Surrogate-model predictions

When Au on Si's site next to Sn on Si's site in diamond cubic Si [Fd-3m] is calculated with surrogate HSE06, the binding energy (positive if they attract) (Au_Si(-1) + Sn_Si(0) → Au_Si–Sn_Si(-1)) is 0.23 eV.

We ran surrogate HSE06 on a nearest-neighbor Na_{Ga}–Be_{Ga} pair in zinc-blende gallium(III) arsenide [#216] and found that its binding energy (positive if they attract) (Be_Ga(-1) + Na_Ga(0) + h⁺ → Be_Ga–Na_Ga(0)) is 0.4 eV.

When Se on O's site next to interstitial O in monoclinic HfO2 [P21/c] is calculated with surrogate HSE06, the binding energy (positive if they attract) (Se_O(0) + O_i(-2) → Se_O–O_i(-2)) is 0.53 eV.

When Li on La's site next to a vacancy of O in rhombohedral LaAlO3 [R-3c] is calculated with surrogate HSE06, the binding energy (positive if they attract) (Li_La(-2) + v_O(+2) → Li_La–v_O(0)) is 1.14 eV.

When a nearest-neighbor F_{i}–P_{Ga} pair in wurtzite gallium(III) nitride is calculated with ML-predicted HSE06, the binding energy (positive if they attract) (P_Ga(0) + F_i(-1) → P_Ga–F_i(-1)) is 0.8 eV.

We ran ML-estimated HSE06 on a nearest-neighbor Na_{i}–Y_{Ga} pair in IGZO (InGaZnO4) [#10] (chemically ordered alloy) and found that its binding energy (positive if they attract) (Fermi level at the valence band's top) is 0.03 eV.

When a nearest-neighbor H_{i}–Lu_{Zn} pair in wurtzite zinc(II) oxide is calculated with estimated HSE06, the binding energy (positive if they attract) (Fermi level at mid-gap) is -0.42 eV.

We ran surrogate HSE06 on a nearest-neighbor Si_{B}–Ag_{B} pair in h-boron nitride [#194] and found that its binding energy (positive if they attract) (Ag_B(-2) + Si_B(-1) → Ag_B–Si_B(-3)) is -0.05 eV.